Machine-learning estimates, not calculations

Crystal  Theory  Work per unit area to separate the interface into two free surfaces [J/m²]
P4/mbm YB4(100) on R-3m Pt2Te3(0001)  estimated r2SCAN+rVV10  1.42